Estimates for ideal, clean interfaces

1. rhombohedral Ba2NF(0001) grown on cubic AlP(111)B: ML-predicted r2SCAN+rVV10 work of separation 1.57 J/m²
2. Sc2Si2O7(110) with a Ni(001) overlayer: ML-predicted r2SCAN+rVV10 (remark: this method failed a lab check: a work of adhesion's change between two substrates) work of separation 1.21 J/m²
3. P42/mnm GeO2(110) on R-3m CuCrO2(01-12): ML-predicted r2SCAN+rVV10 work of separation 1.99 J/m²
4. trigonal PdTe2(0001) grown on orthorhombic BaCu2Se2(101): ML-predicted r2SCAN+rVV10 (remark: this method failed a lab check: work of separation) work of separation 0.72 J/m²
5. hexagonal NbSe2(0001) grown on cubic LaTe(100): ML-predicted r2SCAN+rVV10 work of separation 1.56 J/m²
6. orthorhombic NiGe(011) grown on cubic TmIn3(111): ML-predicted r2SCAN+rVV10 work of separation 1.98 J/m²
7. hexagonal Sr(0001) grown on rhombohedral RbLaS2(10-11): ML-predicted r2SCAN+rVV10 (remark: this method failed a lab check: work of separation) work of separation 0.52 J/m²
8. hexagonal Ti(0001) grown on orthorhombic Cs2P3(001): ML-predicted r2SCAN+rVV10 (remark: this method failed a lab check: work of separation) work of separation 0.35 J/m²
9. cubic ErSb(100) grown on tetragonal Hf5Te4(110): ML-predicted r2SCAN+rVV10 work of separation 0.87 J/m²
10. Im-3m Cr(110) on F-43m GaAs(110): ML-predicted r2SCAN+rVV10 (remark: this method failed a lab check: work of separation) work of separation 2.54 J/m²
11. cubic Co2MnGe(110) grown on hexagonal YSi2(10-10): ML-predicted r2SCAN+rVV10 work of separation 3.07 J/m²
12. cubic ThN(100) grown on tetragonal MnGa(001): ML-predicted r2SCAN+rVV10 work of separation 2.28 J/m²
13. MgB-terminated MgB2(10−14) with a Pt3Sn(111) overlayer: ML-predicted r2SCAN+rVV10 (remark: this method has passed no lab check, and failed one on pairs that react) work of separation 2.94 J/m²
14. P63/mmc Ru(10-11) on I4/mcm Pt3Ge(101): ML-predicted r2SCAN+rVV10 work of separation 4.54 J/m²
15. cubic V3Ge(100) grown on cubic V(110): ML-predicted r2SCAN+rVV10 work of separation 4.79 J/m²
16. SiO2(001) [P41212] grown on rhombohedral GaF3(10-14): ML-predicted r2SCAN+rVV10 work of separation 2.03 J/m²
17. Pm-3m LiTl(111) on Pm-3m Sc3InN(111): ML-predicted r2SCAN+rVV10 work of separation 1.78 J/m²
18. I4/m Ti5Te4(110) on Pnma InSbS3(001): ML-predicted r2SCAN+rVV10 (remark: this method failed a lab check: work of separation) work of separation 0.53 J/m²
19. R3m NiS(02-21) on Pmc21 AlInN2(100) [wurtzite (11-20)]: ML-predicted r2SCAN+rVV10 (remark: this method failed a lab check: work of separation) work of separation 1.28 J/m²
20. hexagonal GaS(0001) grown on monoclinic ZrS3(001): ML-predicted r2SCAN+rVV10 work of separation 0.24 J/m²
21. cubic ScPt3(111) grown on tetragonal BaTiO3(110): ML-predicted r2SCAN+rVV10 (remark: this method failed a lab check: work of separation) work of separation 1.54 J/m²
22. Amm2 KNbO3(100) on I-4 ZnAl2Se4(001): ML-predicted r2SCAN+rVV10 work of separation 0.75 J/m²
23. P42/mnm MoO2(101) on Pm-3m TiRe(110): ML-predicted r2SCAN+rVV10 work of separation 3.86 J/m²
24. orthorhombic CaAg(010) grown on cubic PaIr3(100): ML-predicted r2SCAN+rVV10 work of separation 2.9 J/m²